Surrogate-model predictions

We ran estimated r2SCAN+rVV10 on the rhombohedral NaYS$_2$ (0001)/cubic Si (100) interface and found that its ideal work of separation is 0.33 J/m^2. We ran estimated r2SCAN+rVV10 on Pnma Ru2Si(001) on P42/nmc ZrO2(001) (remark: this method failed a lab check: work of separation) and found that its ideal work of separation is 1.45 J/m^2. We ran estimated r2SCAN+rVV10 on the hexagonal NbSe$_2$ (0001)/cubic GaSb (110) interface (remark: this method failed a lab check: work of separation) and found that its ideal work of separation is 0.41 J/m^2. We ran estimated r2SCAN+rVV10 on Fd-3m MgCu2(100) on Pm-3m RuAl(100) and found that its ideal work of separation is 3.95 J/m^2. We ran estimated r2SCAN+rVV10 on the tetragonal CuMnAs (100)/cubic Pd (111) interface and found that its ideal work of separation is 3.68 J/m^2. We ran estimated r2SCAN+rVV10 on Pm-3m Pd3Sn(100) on Im-3m Nb(111) and found that its ideal work of separation is 4.4 J/m^2. We ran estimated r2SCAN+rVV10 on the hexagonal Cd (10$\bar{1}$0)/cubic ScS (100) interface and found that its ideal work of separation is 0.81 J/m^2. When the hexagonal WN (10$\bar{1}$0)/cubic TiNiSn (110) interface is calculated with estimated r2SCAN+rVV10 (remark: this method failed a lab check: work of separation), the ideal work of separation is 2.31 J/m^2. We ran estimated r2SCAN+rVV10 on I4/mmm Pa(110) on I4/mmm RbAgO(110) (remark: this method failed a lab check: work of separation) and found that its ideal work of separation is 3.6 J/m^2. When the cubic NbRh$_3$ (100)/tetragonal TiGa$_3$ (001) interface is calculated with estimated r2SCAN+rVV10, the ideal work of separation is 5.36 J/m^2. We ran estimated r2SCAN+rVV10 on the tetragonal Ta$_2$Si (211)/tetragonal PdHg (111) interface and found that its ideal work of separation is 3.46 J/m^2. We ran estimated r2SCAN+rVV10 on Pna21 MgGeN2(010) on Pbcn MgNb2O6(100) and found that its ideal work of separation is 1.51 J/m^2. When the cubic Nb (111)/trigonal Ta$_2$C (0001) interface is calculated with estimated r2SCAN+rVV10, the ideal work of separation is 4.35 J/m^2. When the cubic LuMg (100)/rhombohedral RbSmO$_2$ (10$\bar{1}$4) interface is calculated with estimated r2SCAN+rVV10 (remark: this method failed a lab check: work of separation), the ideal work of separation is 1.79 J/m^2. When the cubic Na (100)/cubic ThRh$_3$ (110) interface is calculated with estimated r2SCAN+rVV10, the ideal work of separation is 1.64 J/m^2. When the cubic Co (111)/hexagonal CoSn (0001) interface is calculated with estimated r2SCAN+rVV10, the ideal work of separation is 3.86 J/m^2. We ran estimated r2SCAN+rVV10 on I-42d AgGaSe2(110) on Fm-3m CaSe(100) and found that its ideal work of separation is 0.51 J/m^2. When the cubic LiGa (111)/cubic GaP (111)A interface is calculated with estimated r2SCAN+rVV10 (remark: this method failed a lab check: work of separation), the ideal work of separation is 1.36 J/m^2. We ran estimated r2SCAN+rVV10 on Cmce Ga(100) on R-3m Bi2Te3(0001) (remark: this method failed a lab check: work of separation) and found that its ideal work of separation is 0.45 J/m^2. When the hexagonal CuS (0001)/tetragonal Mo$_3$B$_2$ (100) interface is calculated with estimated r2SCAN+rVV10, the ideal work of separation is 4.28 J/m^2. When P63/mmc TiSe(10-10) on Fm-3m Ni(111) is calculated with estimated r2SCAN+rVV10, the ideal work of separation is 2.65 J/m^2. When the trigonal Zr$_5$Te$_6$ (11$\bar{2}$0)/orthorhombic Ag$_2$BaSnS$_4$ (001) interface is calculated with estimated r2SCAN+rVV10 (remark: this method failed a lab check: work of separation), the ideal work of separation is 1.67 J/m^2. We ran estimated r2SCAN+rVV10 on the tetragonal PbTiO$_3$ (100)/monoclinic BiO$_2$ (11$\bar{1}$) interface and found that its ideal work of separation is 0.85 J/m^2. When the hexagonal Ti (10$\bar{1}$0)/tetragonal KAlF$_4$ (001) interface is calculated with estimated r2SCAN+rVV10 (remark: this method failed a lab check: work of separation), the ideal work of separation is 0.43 J/m^2. We ran estimated r2SCAN+rVV10 on the cubic Pd (111)/orthorhombic AuSn$_4$ (010) interface and found that its ideal work of separation is 2.9 J/m^2. When the tetragonal WSi$_2$ (001)/hexagonal Ta$_4$AlC$_3$ (0001) interface is calculated with estimated r2SCAN+rVV10, the ideal work of separation is 4.54 J/m^2. When the tetragonal Hf$_3$Si$_2$ (100)/hexagonal CdSe (11$\bar{2}$0) interface is calculated with estimated r2SCAN+rVV10 (remark: this method failed a lab check: work of separation), the ideal work of separation is 2.24 J/m^2. When the orthorhombic Ag$_3$Sn (001)/orthorhombic Y$_3$Ge$_5$ (010) interface is calculated with estimated r2SCAN+rVV10, the ideal work of separation is 1.41 J/m^2. When the monoclinic ZrTe$_3$ (001)/cubic LaPb$_3$ (110) interface is calculated with estimated r2SCAN+rVV10, the ideal work of separation is 0.91 J/m^2. When the cubic YIr$_2$ (111)/cubic Rh$_2$P (111) interface is calculated with estimated r2SCAN+rVV10, the ideal work of separation is 3.09 J/m^2. When the tetragonal Ni$_3$P (100)/monoclinic MoTe$_2$ (001) interface is calculated with estimated r2SCAN+rVV10, the ideal work of separation is 1.24 J/m^2. When the monoclinic BaTi$_2$O$_5$ (10$\bar{1}$)/tetragonal PbTiO$_3$ (100) interface is calculated with estimated r2SCAN+rVV10, the ideal work of separation is 1.66 J/m^2.